# Predictions of a model fitted to DFT for possibly hypothetical materials (not first-principles results)

film of Ta2C on α-Ga2O3 (0001) / ML-r2SCAN / interface energy: -1.25 J/m2
film of NbPtSi on c-BN (110) / ML-r2SCAN / interface energy: 3.93 J/m2
film of OsO2 on Ge (100) / ML-r2SCAN / interface energy: -1.06 J/m2
film of Ni2In3 on ZnO (0001) / ML-r2SCAN / interface energy: 1.14 J/m2
film of ScSb on 6H-SiC (0001) / ML-r2SCAN / interface energy: 1.60 J/m2
film of La4Rh3 on GaN (0001) / ML-r2SCAN / interface energy: 0.84 J/m2
film of MoIr3 on c-BN (110) / ML-r2SCAN / interface energy: 4.31 J/m2
film of IrGa on α-Ga2O3 (0001) / ML-r2SCAN / interface energy: 1.09 J/m2
film of WC on Si (110) / ML-r2SCAN / interface energy: 2.27 J/m2
CrGe on AlN(0001) / ML-r2SCAN / interface energy: 2.43 J/m2
film of HfC on GaAs (100) / ML-r2SCAN / interface energy: 0.75 J/m2
film of LaOs2 on CdS (0001) / ML-r2SCAN / interface energy: -2.05 J/m2